## C$_{22}$H$_{34}$Al$_2$Se$_2$ (P-1, no. 2)
ML-HSE06 results
estimated lowest direct bandgap: 4.49 eV

## TaBiO4 (Pbcn)
ML-r2SCAN results
estimated lowest direct bandgap: 3.37 eV

## Na5Zr3O8 (R-3m)
ML-HSE06 results
estimated lowest direct bandgap: 0.83 eV

## CrHf2F6 (C2/c)
ML-HSE06 results
estimated lowest direct bandgap: 2.71 eV

## C19H15O2P (P-1)
ML-HSE06 results
estimated lowest direct bandgap: 4.37 eV

## Bi$_3$O$_5$ (P2$_1$/c, no. 14)
ML-r2SCAN+U results
estimated lowest direct bandgap: 1.76 eV

## Ra$_6$HoLa(BO$_3$)$_6$ (R-3, no. 148)
ML-HSE06 results
remark: 4f levels left out
estimated lowest direct bandgap: 6.03 eV

## Mg$_3$Co$_2$O$_7$ (Cmc2$_1$, no. 36)
ML-HSE06 results
estimated lowest direct bandgap: 1.85 eV